# Approximate values from a learned model for materials that may not exist (not calculations)

Fd-3m YPt2(110) on P63/mmc WSe2(0001); ML-r²SCAN+rVV10 with HSE06 band edges (remark: this method failed a lab check); Schottky barrier to the valence band: 0.87 eV